Rough figures, taken from calculations and perturbed at random.

In this work, the pairing energy for B$_\text{Si}$ (q = -1) + Vac$_\text{N}$ (q = -3) -> (B$_\text{Si}$–Vac$_\text{N}$) (q = -4) (positive = bound) for a complex of boron on the silicon site and a nitrogen vacancy defect in beta-silicon nitride (remark: B_Si–v_N(-4) can rearrange into a lower defect; the host may rearrange around B_Si–v_N(-4); B_Si–v_N(-4) may not be converged) at the approximate PBE0 level is about -2.0 eV.
We consider a complex of fluorine on the oxygen site and an oxygen vacancy defect in hexagonal lanthana (remark: a level of F_O(0) may be missing), for which the approximate hybrid DFT (HSE06) pairing energy for neutral pair from neutral constituents (positive = bound) is about 0.0 eV.
What does approximate DFT (r2SCAN) give for the intergranular segregation free energy of the Ti(F) alloy at 900 K? -0.5 eV.
The approximate r2SCAN+rVV10 with HSE06 band edges prediction for the conduction band step from CuAlSe$_2$ to Mg$_3$P$_2$ of the Mg$_3$P$_2$(110)/CuAlSe$_2$(101) heterointerface is about -0.18 eV.
The approximate hybrid DFT (HSE06) prediction for the change in the band offsets of Si$_{0.5}$Ge$_{0.5}$ relative to Si of a substitutional Sn impurity (Ge or Si site) at the Si$_{0.5}$Ge$_{0.5}$-on-Si(001) interface (1.69 × 10¹⁴ atoms per square centimeter) (remark: the alloy is an ordered stand-in) is about 0.00 eV.
With approximate HSE06 + SOC, the dopant segregation energy referenced to the bulk for the selenium dopant replacing silicon at site 1 of atomic plane 1 (coordinated by 4 Si) at the interface between silicon and amorphous Pt$_{0.50}$Si$_{0.50}$, sample 1 is -1.48 eV.
What does approximate hybrid DFT (HSE06) give for the pairing energy for neutral pair from neutral constituents (positive = bound) of a complex of sulfur on the phosphorus site and zinc on the gallium site in zinc-blende gallium(III) phosphide? 3.43 eV.
Note that the approximate hybrid DFT (HSE06) pairing energy for neutral pair from neutral constituents (positive = bound) for a complex of scandium on the zirconium site and yttrium on the zirconium site in monoclinic zirconium dioxide (remark: the host may rearrange around Sc_Zr–Y_Zr(0)) is about 0.90 eV.
Our approximate r2SCAN with HSE06 band edges estimate of the p-type barrier height for Re on GaP(110) (remark: this method failed a lab check: a barrier's change between two contacts on one III–V crystal; this method failed a lab check: a barrier's change between two nitrides or other such compounds on Si or Ge) is 1.52 eV.
System: Zn$_\text{i}$ diffusion in aluminum oxide (C2/m, #12, θ-phase, q=0); functional: approximate hybrid DFT (HSE06); migration energy barrier along the [0 1 0] direction: about 0.9 eV.
Note on a complex of germanium on the aluminum site and lithium on the aluminum site in wurtzite aluminum nitride (remark: at or just beyond a band edge in HSE06): (−/3−) CTL above the VBM with approximate DFT (r2SCAN) is 5.0 eV.
The approximate hybrid DFT (HSE06) value of the pairing energy for F$_\text{O}$ (q = +1) + N$_\text{O}$ (q = +2) -> (F$_\text{O}$–N$_\text{O}$) (q = +3) (positive = bound) for F on O's site next to N on O's site in monoclinic HfO2 (P21/c) is -0.3 eV.
